Surrogate-model predictions

Formula & Space group & Case & Theory & Remark & Result \\
\hline
quartz (silica) & P3$_{2}$21, trigonal & complex formed by an Ag dopant on a Si site and a P dopant on a Si site & ML-DFT-HSE06 & shallow levels aren't counted & (0/-1) level relative to the valence band maximum 2.48 eV \\
beta-silicon nitride & P6$_{3}$/m, hexagonal & complex formed by a Ca dopant on a Si site and a Mg dopant on a Si site & ML-estimated DFT-HSE06 & shallow levels aren't counted & (-1/-2) level relative to the valence band maximum 1.77 eV \\
3C-SiC & F-43m & Be on Si's site next to Ti on Si's site & surrogate DFT-HSE06 & - & pairing energy (isolated defects minus complex) for $\mathrm{Be_{Si}}$[0] + $\mathrm{Ti_{Si}}$[0] ⇌ ($\mathrm{Be_{Si}}$-$\mathrm{Ti_{Si}}$)[0] 0.07 eV \\
theta-aluminum oxide & C2/m, monoclinic & complex formed by a Lu dopant on an Al site and a Si dopant on an O site & ML-estimated DFT-HSE06 & - & pairing energy (isolated defects minus complex) for Fermi energy at the valence band edge 0.74 eV \\